{"compound": "Ru2Rh3Ni3", "space_group": "C2/m, #12", "method": "ML-r²SCAN", "DOS spin polarization at EF [%]": -4}
{"compound": "CuFeC2O6", "space_group": "C2/m, #12", "method": "ML-HSEsol", "net magnetization [T]": 0.001}